Output of a DFT surrogate for possibly hypothetical materials (not first-principles results).

[ML-r²SCAN] ordered CdTe0.5S0.5(100) surface [I-42d]: surface energy = 0.4 J m⁻²
[ML-r2SCAN with HSE06 band edges] TiC deposited on β-Ga2O3(001) (remark: this method failed a lab check): barrier height ΦBn = -0.1 eV
[ML-r²SCAN] a-Al–B–O (34.4 at.% Al, 5.6 at.% B and 60 at.% O) (remark: a learned potential made the glass): zero-frequency dielectric constant = 8
[ML-r²SCAN] strontium orthoplumbate (Sr2PbO4) [Cmce], (010) surface: surface energy = 0.8 J m⁻²
[ML-r2SCAN+rVV10 with HSE06 band edges] Pd(111) contact to 1L phosphorene (remark: this method failed a lab check): barrier height ΦBn = 0.5 eV
[ML-r²SCAN] Ag2 Cs2 S4 Zr1 [C222]: modulus of rigidity (G) = 14 GPa
[ML-r2SCAN with HSE06 band edges] Zr3Ga2 deposited on 4H-SiC(0001) (remark: this method failed a lab check): barrier height ΦBn = 0.9 eV
[ML-r2SCAN+rVV10] Be1 Ga1 P3 Si1 [P3_1]: E_f = -0.4 eV/atom